ML estimates for real and hypothetical materials (not first-principles results)

With ML-r²SCAN+U, we obtain for Mg(VO)2(SeO4)2 (No. 5) a formation energy per atom of -1.84 eV/atom.